Machine-learning estimates, not calculations

a film of Hf$_2$Si(101) on YGe$_3$(010) was studied in ML-estimated r2SCAN+rVV10, where its work of separation equals 3.2 J/m².
a film of Ba$_2$ZnAs$_2$(010) on CdTe(110) was studied in ML-estimated r2SCAN+rVV10, where its work of separation equals 0.5 J/m².
Within ML-estimated r2SCAN+rVV10, the RhSi(110) (FeSi type)/Ce(001) interface (remark: this method has passed no lab check, and failed one on pairs that react) is found to have a work of separation of 3.1 J/m².
a film of Ta$_2$N(11$\bar{2}$$\bar{1}$) on PtCoO$_2$(0001) was studied in ML-estimated r2SCAN+rVV10, where its work of separation equals 6.7 J/m².
Pnma Ca2Si(011) on Fddd Sc2S3(001) was studied in ML-estimated r2SCAN+rVV10, where its work of separation equals 1.7 J/m².
I4/mmm RbAgO(110) on Fd-3m Si(110) was studied in ML-estimated r2SCAN+rVV10, where its work of separation equals 0.9 J/m².
Within ML-estimated r2SCAN+rVV10, P63/mmc Mg(10-10) on Im-3m Nb(111) is found to have a work of separation of 2.5 J/m².
Within ML-estimated r2SCAN+rVV10, a film of ZnO(0001)B on HgF$_2$(111) is found to have a work of separation of 1.9 J/m².
a film of NbSe$_2$(0001) on YIr$_2$(111) was studied in ML-estimated r2SCAN+rVV10, where its work of separation equals 2.4 J/m².
a film of Zr$_5$Te$_6$(10$\bar{1}$0) on HgF$_2$(111) was studied in ML-estimated r2SCAN+rVV10 (remark: this method failed a lab check: work of separation), where its work of separation equals 2.6 J/m².
Within ML-estimated r2SCAN+rVV10, a film of cubic GaN(110) on PtS(101) is found to have a work of separation of 1.1 J/m².
a film of NbPd$_3$(001) on Ni$_2$B(101) was studied in ML-estimated r2SCAN+rVV10, where its work of separation equals 4.5 J/m².
the Pt-terminated PtCoO$_2$(0001) (delafossite type)/TiAl(101) interface was studied in ML-estimated r2SCAN+rVV10 (remark: this method has passed no lab check, and failed one on pairs that react), where its work of separation equals 6.5 J/m².
Within ML-estimated r2SCAN+rVV10, a film of InSb(110) on cubic PbTiO$_3$(100) is found to have a work of separation of 0.5 J/m².
Within ML-estimated r2SCAN+rVV10, a film of Ti$_5$Si$_4$(100) on PdGa(111) is found to have a work of separation of 3.8 J/m².
a film of Cu(100) on NiSb$_2$(010) was studied in ML-estimated r2SCAN+rVV10, where its work of separation equals 1.9 J/m².
Ru(0001) on LaScO3(010) (orthorhombic perovskite structure) was studied in ML-estimated r2SCAN+rVV10 (remark: this method failed a lab check: a work of adhesion's change between two substrates), where its work of separation equals 1.5 J/m².
P42/m PdS(101) on F-43m YNiSb(110) was studied in ML-estimated r2SCAN+rVV10, where its work of separation equals 2.4 J/m².
Within ML-estimated r2SCAN+rVV10, Cmcm CaAg(001) on R-3m Sb2Te3(0001) (remark: this method failed a lab check: work of separation) is found to have a work of separation of 1.5 J/m².
Within ML-estimated r2SCAN+rVV10, a film of CaF$_2$(111) on Nb$_2$O$_5$(100) is found to have a work of separation of 0.6 J/m².
a film of Re(10$\bar{1}$1) on Ti$_2$AlC(0001) was studied in ML-estimated r2SCAN+rVV10, where its work of separation equals 5.7 J/m².
Within ML-estimated r2SCAN+rVV10, ZnO₂H₂(010) covered by RbLaS₂(10-14) is found to have a work of separation of 1 J/m².
Within ML-estimated r2SCAN+rVV10, Cmcm CaAg(111) on Pm-3m SrMg(100) is found to have a work of separation of 1.3 J/m².
a film of BaMoO$_3$(100) on GaP(100) was studied in ML-estimated r2SCAN+rVV10 (remark: this method failed a lab check: work of separation), where its work of separation equals 1.7 J/m².